Output of a DFT surrogate for possibly hypothetical materials (not first-principles results):

ML-DFT-HSE06 run on Ba3SrNp2O9 (P-1) finished: predicted band gap = 3.12 eV
ML-DFT-HSE06 run on Ga1 Na1 O5 Te1 (No. 2) finished: predicted band gap = 3.71 eV
ML-GW (G0W0@r2SCAN) run on N4 Na6 W1 (No. 186) finished: predicted band gap = 3.19 eV
ML-DFT-HSE06 run on Be4Al7SbO16 (P1) finished: predicted band gap = 4.72 eV
ML-DFT-HSE06 run on Se3 Ta1 (No. 160) finished: predicted band gap = 0.00 eV
ML-DFT-HSE06 run on Cd1 In4 O8 Zn1 (No. 216) finished: predicted band gap = 2.54 eV
ML-DFT-HSE06 run on Cr3 Ni2 Rh3 (No. 71) finished: predicted band gap = 0.00 eV
ML-DFT-HSE06 run on C2 Ca1 O6 Sn1 (No. 194) finished: predicted band gap = 4.48 eV
ML-DFT-HSE06 run on Ni1 Np1 Te3 Tl1 (No. 63) finished: predicted band gap = 0.00 eV
ML-DD-RSH-CAM with spin-orbit coupling run on Al1 Cu2 In1 Te4 (No. 82) finished: predicted band gap = 1.61 eV
ML-DFT-HSE06 run on Cd3Sb4As2 (C2/m) finished: predicted band gap = 0.00 eV
ML-HSE06+D3 run on C1 Co2 Zr4 (No. 227) finished: predicted band gap = 0.00 eV
ML-DFT-HSE06 run on Mn1 O9 Ra3 Ta2 (No. 147) finished: predicted band gap = 4.15 eV
ML-DFT-HSE06 run on Li2 O2 S2 W1 (No. 12) finished: predicted band gap = 2.64 eV
ML-GW (G0W0@r2SCAN) run on O16 Si5 Ti3 (No. 1) finished: predicted band gap = 6.44 eV
ML-DD-r2SCANH with spin-orbit coupling run on O8 Rb2 Sr3 (No. 15) finished: predicted band gap = 6.71 eV
ML-DFT-HSE06 run on Ge1 Sc2 Te4 (No. 12) finished: predicted band gap = 0.84 eV
ML-DFT-HSE06 run on In4 Mg3 Te9 (No. 5) finished: predicted band gap = 1.88 eV
ML-DFT-HSE06 run on Na4As4O8N4H4·4H2O (P-1) finished: predicted band gap = 5.59 eV
ML-DFT-HSE06 run on Fe2 Re1 Si1 U1 (No. 63) finished: predicted band gap = 0.00 eV
ML-DFT-HSE06 run on Co1 N1 P2 Sr6 (No. 146) finished: predicted band gap = 1.23 eV
ML-DFT-HSE06 run on Ca6SbPN2 (Fm-3m) finished: predicted band gap = 1.41 eV
ML-DFT-HSE06 run on Te4 V1 Zr1 (No. 10) finished: predicted band gap = 0.00 eV
ML-DD-RSH-CAM with spin-orbit coupling run on Ag1 S3 Tl1 Zr1 (No. 63) finished: predicted band gap = 1.55 eV